Estimated by a model fitted to DFT

Q: What does ML-r²SCAN+rVV10 give for a Cr (110) coating on WSi2 (101) (molybdenum disilicide type) (remark: this method has passed no lab check, and failed one on pairs that react)?
A: The work of separation W_sep is 4.1 J/m2.

Q: What does ML-r²SCAN+rVV10 give for a film of Rh (110) on Ti5Si3 (10-11)?
A: The work of separation W_sep is 5.8 J/m2.

Q: What does ML-r²SCAN+rVV10 give for a film of NdSe (100) on BP (110) (remark: this method failed a lab check: work of separation)?
A: The work of separation W_sep is 1.5 J/m2.

Task: estimate the ML-r²SCAN+rVV10 result for Fd-3m HfMo2(100) on P-43m Cu3TaS4(110) (remark: this method failed a lab check: work of separation).
Answer: work of separation W_sep 2.6 J/m2

Q: What does ML-r²SCAN+rVV10 give for a film of Ta2N (10-10) on Ca2Al2O5 (010) (remark: this method failed a lab check: work of separation)?
A: The work of separation W_sep is 2.3 J/m2.

Q: What does ML-r²SCAN+rVV10 give for a film of LaMg3 (110) on Fe4N (110)?
A: The work of separation W_sep is 2.8 J/m2.

Task: estimate the ML-r²SCAN+rVV10 result for a film of hexagonal NbN (10-11) on hexagonal BN (0001) (remark: this method failed a lab check: work of separation).
Answer: work of separation W_sep 0.9 J/m2

Task: estimate the ML-r²SCAN+rVV10 result for a film of Ag (110) on Sc2C (10-10).
Answer: work of separation W_sep 2.3 J/m2

Task: estimate the ML-r²SCAN+rVV10 result for Pnma MoGe2(001) on Fd-3m LaMg2(110).
Answer: work of separation W_sep 2.8 J/m2

Q: What does ML-r²SCAN+rVV10 give for Fm-3m Ni(100) on Ibam SiS2(100) (remark: this method failed a lab check: work of separation)?
A: The work of separation W_sep is 1.8 J/m2.

Task: estimate the ML-r²SCAN+rVV10 result for a film of ZrRh3 (110) on NaInSe2 (10-14) (remark: this method failed a lab check: work of separation).
Answer: work of separation W_sep 2 J/m2

Q: What does ML-r²SCAN+rVV10 give for a La (001) coating on SiC (10−10) (4H structure) (remark: this method failed its lab check)?
A: The work of separation W_sep is 3.2 J/m2.

Task: estimate the ML-r²SCAN+rVV10 result for a film of Ag (100) on TiO (001).
Answer: work of separation W_sep 1.7 J/m2

Task: estimate the ML-r²SCAN+rVV10 result for a film of Ir3Si (001) on RbAlF4 (001) (remark: this method failed a lab check: work of separation).
Answer: work of separation W_sep 0.3 J/m2

Q: What does ML-r²SCAN+rVV10 give for Pm-3m PrCd(111) on P-6m2 WN(0001)?
A: The work of separation W_sep is 3.9 J/m2.

Task: estimate the ML-r²SCAN+rVV10 result for a film of LaH2 (111) on NiGe (001).
Answer: work of separation W_sep 2 J/m2

Task: estimate the ML-r²SCAN+rVV10 result for a film of CoGa3 (111) on Ni (111).
Answer: work of separation W_sep 3.3 J/m2

Task: estimate the ML-r²SCAN+rVV10 result for Fm-3m GdSb(100) on P-31c Ti6O(10-10).
Answer: work of separation W_sep 2.8 J/m2

Q: What does ML-r²SCAN+rVV10 give for a Ba (110) coating on C (110) (diamond structure) (remark: this method failed its lab check)?
A: The work of separation W_sep is 2.5 J/m2.

Q: What does ML-r²SCAN+rVV10 give for a film of PrSF (001) on BaTe (100)?
A: The work of separation W_sep is 0.4 J/m2.

Task: estimate the ML-r²SCAN+rVV10 result for a film of ScF3 (110) on AlInP2 (100) [zincblende (110)].
Answer: work of separation W_sep 1.4 J/m2

Q: What does ML-r²SCAN+rVV10 give for a film of BaF2 (110) on cubic LaAlO3 (110)?
A: The work of separation W_sep is 0.9 J/m2.

Task: estimate the ML-r²SCAN+rVV10 result for a film of YNi2 (111) on CrBr3 (0001) (remark: this method failed a lab check: work of separation).
Answer: work of separation W_sep 1 J/m2

Task: estimate the ML-r²SCAN+rVV10 result for a film of Cu (100) on MoC (10-10).
Answer: work of separation W_sep 3.6 J/m2

Task: estimate the ML-r²SCAN+rVV10 result for a film of TaAs (103) on TeO2 (110) (remark: this method failed a lab check: work of separation).
Answer: work of separation W_sep 1 J/m2

Task: estimate the ML-r²SCAN+rVV10 result for a Pd (111) coating on Y2Si2O7 (110) (thortveitite type) (remark: this method failed a lab check: a work of adhesion's change between two substrates).
Answer: work of separation W_sep 1.1 J/m2

Q: What does ML-r²SCAN+rVV10 give for a film of RhSi (110) on CuRhO2 (10-14) (remark: this method failed a lab check: work of separation)?
A: The work of separation W_sep is 2.6 J/m2.

Task: estimate the ML-r²SCAN+rVV10 result for a film of V2GaC (0001) on TaN (11-20) [P-6m2].
Answer: work of separation W_sep 4.8 J/m2

Q: What does ML-r²SCAN+rVV10 give for a film of Yb (111) on YOF (01-12) (remark: this method failed a lab check: work of separation)?
A: The work of separation W_sep is 1.2 J/m2.

Q: What does ML-r²SCAN+rVV10 give for a Mo (110) coating on LiTaO3 (10−10) (lithium niobate type) (remark: this method failed a lab check: a work of adhesion's change between two substrates)?
A: The work of separation W_sep is 1.7 J/m2.

Task: estimate the ML-r²SCAN+rVV10 result for a film of Sb (0001) on PaIr3 (111).
Answer: work of separation W_sep 2.1 J/m2

Task: estimate the ML-r²SCAN+rVV10 result for Ru(0001) on W2C(111) (ζ-Fe2N structure) (remark: this method has passed no lab check, and failed one on pairs that react).
Answer: work of separation W_sep 4.5 J/m2